Estimated by a model fitted to DFT

FePt (001) (P4/mmm) on top of YSi (111) (Cmcm)
functional: surrogate r²SCAN+rVV10
W_sep: 4.1 J/m2

YNi2 (111) (Fd-3m) on top of Cr3C (010) (Pnma)
functional: surrogate r²SCAN+rVV10
W_sep: 4.13 J/m2

LaZn (110) (Pm-3m) on top of SiO2 (10-10) (P3221)
functional: surrogate r²SCAN+rVV10
remark: this method failed a lab check: work of separation
W_sep: 3.23 J/m2

Cu (100) (Fm-3m) on top of PdGa (110) (P213)
functional: surrogate r²SCAN+rVV10
W_sep: 2.65 J/m2

I4/mmm Pt2Si(101) on Pnma Ni2Si(001)
functional: surrogate r²SCAN+rVV10
W_sep: 3.24 J/m2

NiSb (10-11) (P63/mmc) on top of AcOBr (001) (P4/nmm)
functional: surrogate r²SCAN+rVV10
remark: this method failed a lab check: work of separation
W_sep: 0.41 J/m2

Mo2N (001) (I41/amd) on top of TiAl (001) (P4/mmm)
functional: surrogate r²SCAN+rVV10
W_sep: 4.43 J/m2

Pm-3m CsHgF3(110) on F-43m ZnS(110)
functional: surrogate r²SCAN+rVV10
W_sep: 0.98 J/m2

MoN (10−10) (δ-MoN type)/Al (111) interface
functional: surrogate r²SCAN+rVV10
remark: this method has passed no lab check, and failed one on pairs that react
W_sep: 2.22 J/m2

Ba2NF (10-14) (R-3m) on top of Cu2ZnSnSe4 (100) (I-4)
functional: surrogate r²SCAN+rVV10
W_sep: 1.43 J/m2

VH2 (110) (Fm-3m) on top of Pb2ZrTiO6 (100) (I4mm) [perovskite (110)]
functional: surrogate r²SCAN+rVV10
remark: this method failed a lab check: work of separation
W_sep: 1.73 J/m2

Ru (10-10) (P63/mmc) on top of Sc3InN (111) (Pm-3m)
functional: surrogate r²SCAN+rVV10
W_sep: 4.78 J/m2